{"compound": "Hf4ON3F5", "space_group": "P21/c", "method": "ML-r²SCAN", "electron band mass [m0]": 1.50}
{"compound": "TlCu2AsS4", "space_group": "Ama2", "method": "ML-r²SCAN", "electron band mass [m0]": 0.67}
{"compound": "HgFeVO₄", "space_group": "No. 216", "method": "ML-r2SCAN+U+rVV10", "electron band mass [m0]": 3.2}
{"compound": "Sr₃InAlO₆", "space_group": "No. 167", "method": "ML-r²SCAN", "electron band mass [m0]": 0.40}
{"compound": "EuInO₃", "space_group": "No. 2", "method": "ML-r²SCAN", "electron band mass [m0]": 16.5}
{"compound": "K₂LiCa₂TaO₆", "space_group": "No. 82", "method": "ML-r²SCAN", "electron band mass [m0]": 1.22}
{"compound": "Na₃GdRh₂O₆", "space_group": "No. 12", "method": "ML-r²SCAN", "electron band mass [m0]": 1.83}
{"compound": "LiPuCl₆", "space_group": "No. 162", "method": "ML-r2SCAN+rVV10", "electron band mass [m0]": 15.2}